Properties predicted by machine learning for possibly hypothetical materials (not first-principles results):

Task: estimate the ML-r2SCAN meta-GGA result for orthorhombic Ba3Al2GeAs (Imm2, no. 44).
Answer: formation energy -0.76 eV/atom

Task: estimate the ML-r2SCAN meta-GGA result for a (101)-oriented tetragonal barium copper oxide BaCu2O3 surface (I41/amd, no. 141) (from the bulk band edges).
Answer: ionization energy 3.34 eV

Task: estimate the ML-r2SCAN meta-GGA result for lithium sodalite (Li4Al3Si3O12Cl) (remark: without LO-TO splitting).
Answer: highest zone-center phonon frequency 1054 cm-1

Q: What does ML-r2SCAN meta-GGA give for the (101) surface of MnNbAl28Ge2 (C2/m)?
A: The work function is 4.18 eV.